Approximate values: calculated results with some random noise added.

With exchange and correlation described by approximate r2SCAN (Ansatz), the grain boundary segregation energy per defect for the Co Σ19(331) GB + F (interstitial, site 1) is about -2.13 eV.
Checked the approximate r2SCAN free energy of solute segregation to grain boundaries for the Au host with Ca solute at T = 900 K and got -0.6 eV.
The migration barrier in all three dimensions obtained with approximate r2SCAN for migration of the boron interstitial in diamond-cubic Si (charge state -1) is about 0.69 eV.
The value we adopt for the approximate r2SCAN free energy of solute segregation to grain boundaries of the W host with Rh solute at T = 500 K is about -1.7 eV.
In this work, the electron barrier height shift for wide sample 7 of the Si$_{0.5}$Ge$_{0.5}$/amorphous Ti$_{0.50}$(Si,Ge)0.50 interface with In in place of Si at site 1 of layer 4 (surrounded by 2 Ge and 2 Si) at the approximate r2SCAN (VASP, relaxed, force limit: 0.01, spin orbit: False) level is 0.3 eV.
What does approximate HSE06 + SOC give for the electron barrier from the first layer into the second layer of MgTe$_{0.25}$Se$_{0.75}$/Cd$_{0.375}$Hg$_{0.625}$S, strained to GaSb (001)? about -1.96 eV.
Q: What is the approximate r2SCAN (VASP, relaxed, force limit: 0.01) segregation energy E$_{seg}$ from the bulk for P for Si in plane 1 (site 3, with 2 Ti, 2 Ge and 2 Si as neighbours) at a contact of amorphous Ti0.33(Si,Ge)0.67 on Si0.5Ge0.5, sample 4? A: about -0.57 eV.
Here the electron barrier from InP into In$_{0.5}$Al$_{0.5}$As for the interface of In$_{0.5}$Al$_{0.5}$As grown on (001) InP is given by approximate r2SCAN as about 0.18 eV.
When MgSe/In$_{0.125}$Al$_{0.875}$As$_{0.8125}$Sb$_{0.1875}$, strained to InP (110) is treated with approximate HSE06 + SOC, the hole barrier from the first layer into the second layer is -1.9 eV.
The approximate HSE06 E$_b$ (isolated defects minus complex) for neutral pair from neutral constituents for the arsenic-sulfur pair (As$_\text{Si}$–S$_\text{O}$) in α-quartz SiO$_2$ is 1.61 eV.
Approximate HSE06 migration barrier in all three dimensions for As migration by the interstitial mechanism in CdTe (F-43m, zinc-blende, charge -1): 0.67 eV.
Property: electron barrier from the bottom layer into the top layer; system: a bilayer with ZrNI on top of ZrNCl; approximate r2SCAN+rVV10 with HSE06 band edges value: about -0.1 eV.
We consider the hafnium-vacancy pair (Hf$_\text{In}$–V$_\text{O}$) in bixbyite In$_2$O$_3$ (Ia$\bar{3}$), for which the approximate HSE06 trap level E$_t$ − E$_v$ (+/2+) is about 2.31 eV.
This section concerns InGaAs$_2$(001) with a ZrGa$_2$ overlayer (remark: this method failed its lab check), whose p-type Schottky barrier in approximate r2SCAN with HSE06 band edges is 0.96 eV.
Our approximate r2SCAN+rVV10 with HSE06 band edges estimate of the hole barrier from the film into the substrate for Pnma BiF3(100) on Pnma GaO2H(100) is about -0.1 eV.
